compound	space group	functional	result
sulfur(IV) fluoride(0 0 1)	P2_12_12_1, orthorhombic	ML-r²SCAN+rVV10	ionisation energy 8.65 eV
BaSi on O-terminated diamond(100)	-	ML-r2SCAN meta-GGA	specific interfacial energy -3.95 J m-2